Surrogate-model predictions

At the ML-HSE06 level, an As–Se defect pair (As_O–Se_O) in wurtzite zinc oxide (P63mc, #186) shows a binding energy of the complex ((As_O–Se_O) (q = -1) formed from As_O (q = -1) + Se_O (q = 0), energy cost of separating the pair) of 0.11 eV.

According to ML-HSE06, an Ag–K defect pair (Ag_Si–K_i) in alpha-quartz silica (P3221, #154) has a binding energy of the complex (Fermi energy at mid-gap, energy cost of separating the pair) of 2.94 eV.

According to ML-estimated HSE06, a C–S defect pair (C_O–S_O) in baddeleyite (zirconia) has a binding energy of the complex ((C_O–S_O) (q = +2) formed from C_O (q = +2) + S_O (q = 0), energy cost of separating the pair) of 1.52 eV.

According to estimated HSE06, a Nb–H defect pair (Nb_Ge–H_i) in hexagonal germanium dioxide has a binding energy of the complex ((Nb_Ge–H_i) (q = 0) formed from Nb_Ge (q = +1) + H_i (q = -1), energy cost of separating the pair) of 2.06 eV.

At the ML-estimated HSE06 level, La on In's site next to interstitial H in bixbyite In2O3 (Ia-3) shows a binding energy of the complex (Fermi energy at the conduction band edge, energy cost of separating the pair) of 0.18 eV.

At the surrogate HSE06 level, a Si–H defect pair (Si_Mo–H_i) in 2H-molybdenum disulfide shows a binding energy of the complex (neutral defects, energy cost of separating the pair) of 1.74 eV.

At the ML-HSE06 level, a Cl–Fe defect pair (Cl_i–Fe_i) in diamond cubic silicon shows a binding energy of the complex ((Cl_i–Fe_i) (q = +2) formed from Cl_i (q = +1) + Fe_i (q = +1), energy cost of separating the pair) of 0.01 eV.

At the ML-estimated r²SCAN level, diffusion of interstitial Au in bixbyite yttrium oxide (Ia-3, #206) (+3 charge state) shows a migration barrier of 1.47 eV.

According to surrogate r²SCAN, migration of the Lu_Ga–V_Ga pair in zinc blende gallium phosphide (F-43m, #216) (-3 charge state) has a migration barrier of 2.26 eV.

According to ML-predicted HSE06, an As–Ti defect pair (As_C–Ti_Si) in 4H-silicon carbide (P63mc, #186) has a binding energy of the complex ((As_C–Ti_Si) (q = 0) formed from As_C (q = +1) + Ti_Si (q = -1), energy cost of separating the pair) of 1.14 eV.

At the estimated HSE06 level, diffusion of interstitial Y in monoclinic hafnium oxide (P21/c, #14) (+3 charge state) shows a migration barrier of 2.34 eV.

According to ML-predicted HSE06, Te on As's site next to Zn on Ga's site in CuAu-I ordered InGaAs2 (P-4m2) (an ordered alloy) has a binding energy of the complex (Fermi energy at mid-gap, energy cost of separating the pair) of 0.44 eV.

According to ML-HSE06, a K–Mn defect pair (K_Al–Mn_Al) in wurtzite aluminum nitride (P63mc, #186) has a binding energy of the complex (neutral defects, energy cost of separating the pair) of 1.29 eV.

According to surrogate HSE06, an I–Nb defect pair (I_N–Nb_Si) in beta-silicon nitride (remark: shallow levels aren't counted) has a transition level ε(+3/+2) measured from the VBM of 1.63 eV.

According to estimated r²SCAN, diffusion of interstitial Na in rhombohedral lithium tantalate (R3c, #161) (+1 charge state) has a migration barrier of 1.5 eV.

According to estimated HSE06, an Y–O defect pair (Y_Hf–O_i) in HZO (Pc, #7) (an ordered alloy) has a binding energy of the complex (Fermi energy at the conduction band edge, energy cost of separating the pair) of 0.11 eV.

At the ML-r²SCAN level, diffusion of interstitial Cr in β-gallium oxide (C2/m, #12) (+4 charge state) shows a migration barrier of 1.16 eV.

At the estimated HSE06 level, a Si–Li defect pair (Si_Ga–Li_i) in zinc blende gallium arsenide (F-43m, #216) (remark: shallow levels aren't counted) shows a transition level ε(+2/0) measured from the VBM of 1.22 eV.

According to estimated HSE06, an Ag–O defect pair (Ag_Ga–O_N) in wurtzite gallium nitride (P63mc, #186) has a binding energy of the complex (Fermi energy at the conduction band edge, energy cost of separating the pair) of 1.64 eV.

At the estimated HSE06 level, a Co–Cu defect pair (Co_i–Cu_i) in rock salt magnesium oxide (remark: shallow levels aren't counted) shows a transition level ε(0/-1) measured from the VBM of 5.95 eV.

At the surrogate HSE06 level, Al on B's site next to Se on N's site in h-BN (P63/mmc) (remark: shallow levels aren't counted) shows a transition level ε(0/-1) measured from the VBM of 3.7 eV.

At the ML-predicted HSE06 level, a Be–Li defect pair (Be_i–Li_i) in diamond-cubic germanium shows a binding energy of the complex ((Be_i–Li_i) (q = +1) formed from Be_i (q = 0) + Li_i (q = +1), energy cost of separating the pair) of 0.51 eV.

At the surrogate HSE06 level, diffusion of interstitial N in zircon-type hafnium silicate (I41/amd, #141) (-1 charge state) shows a migration barrier of 1.28 eV.

At the surrogate HSE06 level, an As–Ta defect pair (As_Al–Ta_Al) in theta-alumina shows a binding energy of the complex ((As_Al–Ta_Al) (q = +2) formed from As_Al (q = 0) + Ta_Al (q = +2), energy cost of separating the pair) of 0.44 eV.

At the estimated r²SCAN level, migration of the Nb_Ga–V_Ga pair in zinc blende gallium antimonide (F-43m, #216) (-2 charge state) shows a migration barrier of 1.82 eV.

According to ML-HSE06, Mn on W's site next to Nb on W's site in 2H-WS2 (P63/mmc) has a binding energy of the complex ((Mn_W–Nb_W) (q = -1) formed from Mn_W (q = 0) + Nb_W (q = -1), energy cost of separating the pair) of -0.07 eV.

At the ML-estimated HSE06 level, migration of the Cu_Zn–V_Zn pair in zinc blende ZnSe (F-43m, #216) (-2 charge state) shows a migration barrier of 1.32 eV.

At the ML-estimated HSE06 level, Mo on Sn's site next to P on O's site in α-SnO (P4/nmm) shows a binding energy of the complex (neutral defects, energy cost of separating the pair) of 1.16 eV.

At the ML-predicted HSE06 level, a Cl–Ta defect pair (Cl_N–Ta_Si) in sinoite (disilicon dinitride oxide) (remark: shallow levels aren't counted) shows a transition level ε(+3/+1) measured from the VBM of 2.49 eV.